* Zr2Ge3Si [Pmma]: ML-r2SCAN, quasi-harmonic to first order r²SCAN orientation-averaged coefficient of linear thermal expansion at 300 K 10.2 ppm/°C
* orthorhombic ZnAl$_5$Ca$_2$NaS$_9$ [Cmcm, #63]: ML-PBEsol B$_0$ 44.4 GPa